compound & symmetry & functional & result \\
\hline
Ibam Ba$_{2}$ZnSb$_{2}$ (010) with a P-3m1 MgO$_{2}$H$_{2}$ (0001) overlayer & - & ML-r2SCAN+rVV10 & minimum distance across the interface d$_{min}$ 2.46 Å \\
TiNiZn$_{2}$ & C2/m & ML-r2SCAN & ε$_{2}$ at 633 nm 20.3 \\